Approximate values from a learned model for known or invented materials

ML-r2SCAN gives Ta2Si on GaAs(001) a γ_int of 1.34 J m⁻². ML-r2SCAN predicts that GdB2 on a GaP(100) substrate has a γ_int of -0.03 J m⁻². ML-r2SCAN gives V3Si on ZnTe(110) a γ_int of 1.33 J m⁻². ML-r2SCAN gives TaPd3 on a ZnS(001) substrate a γ_int of 1.10 J m⁻². ML-r2SCAN predicts that LaIr5 on a β-Ga2O3(100) substrate has a γ_int of -0.77 J m⁻². ML-r2SCAN predicts that CaPb3 on an AlP(001) substrate has a γ_int of 0.33 J m⁻². ML-r2SCAN gives ScRu on diamond(110) a γ_int of 3.10 J m⁻². ML-r2SCAN predicts that Hf3Si2 on AlGaN2(10-10) has a γ_int of 0.55 J m⁻². ML-r2SCAN predicts that Hf5Si3 on a Cd2SeTe(001) substrate has a γ_int of 0.09 J m⁻². ML-r2SCAN gives Mg2Y on a Ga2AsSb(001) substrate a γ_int of -1.21 J m⁻². ML-r2SCAN predicts that Zr5Ge3 on AlP(001) has a γ_int of 0.49 J m⁻². ML-r2SCAN predicts that Ta2Si on a GaP(110) substrate has a γ_int of 1.26 J m⁻².